triiron nitride (space group P-6m2)
functional: ML-r2SCAN meta-GGA
room-temperature resistivity: 41.0 μΩ·cm

Li2CoO3 (space group Fddd)
functional: ML-r²SCAN+U and HSE06
ε(0): 13.9

Sn(100)/MoB(112) (α-MoB type)
functional: ML-r²SCAN+rVV10
remark: this method failed a lab check
ideal work of separation: 2.02 J/m^2

La6Ge4S17 (space group P42nm)
functional: ML-r2SCAN meta-GGA
predicted band gap: 2.38 eV

SrCaSn (space group Pnma), (001) face, from the bulk band edges
functional: ML-HSE06 hybrid DFT
ionization potential (IP): 2.64 eV

Ba2PdPt3Ge4 (space group P-4m2)
functional: ML-r2SCAN meta-GGA
intraband plasma frequency: 4.22 eV

Mn2SrCr2O6 (space group I4/mmm)
functional: ML-r²SCAN+U
effective mass of holes: 2.45 m_0

MnNi6In (space group P4/mmm)
functional: ML-r2SCAN meta-GGA
remark: without LO-TO splitting
highest optical phonon frequency at Γ: 289 cm-1

Ge2Se3 (space group C2/m), (20-1) face
functional: ML-r²SCAN+rVV10
surface energy: 0.14 J/m^2

NaSc3Co2F13 (space group P21)
functional: ML-HSE06 hybrid DFT
optical permittivity ε_opt: 2.24

Ge(001)–Pt3Sn interface
functional: ML-r2SCAN meta-GGA
areal energy density of the interface: -0.21 J/m^2

a-TaSiLaTiOx (Ta:Si:La:Ti = 66:16:9:9)
functional: ML-r²SCAN+rVV10
remark: a learned potential made the glass
E_form: -3.11 eV per atom

Cd3MnFe4Ga4S16 (space group P1)
functional: ML-r2SCAN meta-GGA
isotropic average of the lattice thermal conductivity tensor at room temperature without isotopic disorder (phonon Boltzmann equation, r2SCAN meta-GGA): 4.9 W m-1 K-1

crystalline Ti3Ru gate electrode on a-ZrO2, interfacial oxygen 4.5 nm⁻²
functional: ML-r2SCAN meta-GGA
remark: a learned potential made the glass
unrelaxed work of adhesion: 4.41 J/m^2

amorphous lanthanum aluminum silicon oxide (Al/(La+Al+Si) = 0.15, Si/(La+Al+Si) = 0.05)
functional: ML-r2SCAN meta-GGA
remark: a learned potential made the glass
static dielectric constant: 23.2

Ti in Cu at 450 K
functional: ML-r2SCAN meta-GGA
grain-boundary segregation free energy ΔG_seg: -0.46 eV

ordered ZnSnAs0.5P1.5 (space group C2), plutonium incorporated on the zinc sublattice
functional: ML-HSE06 hybrid DFT
remark: further charges may be stable
(+/0) charge transition level above the VBM: 0.70 eV

Ba3W2O9 (space group R-3c)
functional: ML-HSE06 hybrid DFT
remark: without LO-TO splitting
highest optical phonon frequency at Γ: 888 cm-1

CaF2 (space group Pnma), Sr on Ca's site
functional: ML-HSE06 hybrid DFT
remark: further charges may be stable
(+/0) charge transition level above the VBM: 2.27 eV

Pt3Sn(111)/TiSi2(001) (C54 structure)
functional: ML-r²SCAN+rVV10
remark: this method failed a lab check
ideal work of separation: 3.60 J/m^2

LiAl2NbN4 (space group P2/m)
functional: ML-r2SCAN meta-GGA
shear modulus: 148 GPa

MoO2(100) [P42/mnm] deposited on ZrO2(010) [Pbca]
functional: ML-r²SCAN+rVV10
remark: this method failed a lab check
ideal work of separation: 2.41 J/m^2

a-AlGeSiOx (Al:Ge:Si = 75:14:11)
functional: ML-r2SCAN meta-GGA
remark: a learned potential made the glass
static dielectric constant: 8.2

MoSi2(110)/1L-MoSSe (Se side down) junction
functional: ML-r²SCAN+rVV10
rigid work of separation: 0.77 J/m^2

BaSc2ZnIn2O8 (space group P-1)
functional: ML-HSE06, on the structure from r²SCAN
ion-clamped dielectric constant from the HSE06 hybrid functional: 3.93

K2AuSb (space group Cmcm), Sb vacancy
functional: ML-r²SCAN+rVV10 with HSE06 band edges
remark: further charges may be stable
(+/0) charge transition level above the VBM: 1.33 eV

BaSrZnP2 (space group Cmc21)
functional: ML-r2SCAN meta-GGA
clamped-ion permittivity ε∞ computed with the r2SCAN functional: 8.6

NH4K2Sc3Be2InAlF14 (space group P1)
functional: ML-r²SCAN+rVV10
predicted band gap: 4.47 eV

Pt2NbIn (space group Fm-3m)
functional: ML-r²SCAN+rVV10
shear modulus: 24.9 GPa

Lu4B3C4 (space group P-1)
functional: ML-r2SCAN meta-GGA
shear modulus: 71 GPa

Zn5Cu4Se (space group P4/mmm)
functional: ML-r2SCAN meta-GGA
intraband plasma frequency: 6.50 eV

a-TeSiLaOx (Te:Si:La = 46:44:10)
functional: ML-r2SCAN meta-GGA
remark: a learned potential made the glass
static dielectric constant: 11.7